ML-r2SCAN predicts that Al5Ni2Ce (Immm) has a plasma frequency ω_p of 3.96 eV.

ML-r2SCAN+rVV10 gives Rh(111) on top of ZrC(001) (remark: this method failed a lab check) an interfacial work of separation of 3.57 J/m2.